Estimated by a model fitted to DFT

* P63/mmc NiSb(0001) on P-6m2 WC(11-20): ML-predicted r2SCAN+rVV10 work of interfacial separation 4.29 J/m²
* cubic SrHg (100) on a tetragonal CuAu (110) substrate: ML-predicted r2SCAN+rVV10 work of interfacial separation 2.21 J/m²
* A15 Nb3Te (111) on a trigonal SnSe2 (0001) substrate: ML-predicted r2SCAN+rVV10 (remark: this method failed a lab check: work of separation) work of interfacial separation 3.18 J/m²
* P-3m1 TiSe2(0001) on Pm-3m Sc3InN(110): ML-predicted r2SCAN+rVV10 work of interfacial separation 2 J/m²
* hexagonal Zr (0001) on a perovskite YScO3 (001) substrate: ML-predicted r2SCAN+rVV10 (remark: this method failed a lab check: work of separation) work of interfacial separation 2.33 J/m²
* tetragonal Cu2CdGeSe4 (001) on an orthorhombic LaYO3 (100) substrate: ML-predicted r2SCAN+rVV10 work of interfacial separation 0.77 J/m²
* cubic Y2O3 (110) on a cubic LaAlO3 (110) substrate: ML-predicted r2SCAN+rVV10 work of interfacial separation 1.7 J/m²
* Pm-3m K3AuO(110) on P-3m1 MgI2(0001): ML-predicted r2SCAN+rVV10 work of interfacial separation 0.19 J/m²
* rhombohedral Sb2Te3 (0001) on a hexagonal MoTe2 (0001) substrate: ML-predicted r2SCAN+rVV10 work of interfacial separation 0.27 J/m²
* B27-TiB (001) on a rhombohedral SrSn2As2 (0001) substrate: ML-predicted r2SCAN+rVV10 work of interfacial separation 1.71 J/m²
* Mg(0001) on Ca-ended CaTiO3(010) (orthorhombic perovskite structure): ML-predicted r2SCAN+rVV10 (remark: this method failed a lab check: a work of adhesion's change between two substrates) work of separation (WoS) 0.74 J/m²
* cubic LiBr (110) on an orthorhombic Rh2O3 (100) substrate: ML-predicted r2SCAN+rVV10 work of interfacial separation 1.07 J/m²
* rock-salt NdS (100) on a rhombohedral InBO3 (10-14) substrate: ML-predicted r2SCAN+rVV10 (remark: this method failed a lab check: work of separation) work of interfacial separation 1.59 J/m²
* F-43m InAs(110) on P31c Ge3N4(10-10): ML-predicted r2SCAN+rVV10 work of interfacial separation 1.53 J/m²
* trigonal La2O3 (01-11) on a rhombohedral NiCl2 (0001) substrate: ML-predicted r2SCAN+rVV10 work of interfacial separation 0.38 J/m²
* P63/mmc GaSe(0001) on R-3 YI3(0001): ML-predicted r2SCAN+rVV10 work of interfacial separation 0.19 J/m²